Machine-learning estimates, not calculations

Formula	System	Theory	Binding energy at E_F = the conduction band's bottom [eV]
wurtzite ZnO	extra, interstitial Zn atom beside an extra, interstitial Cr atom	ML-HSE06	0.83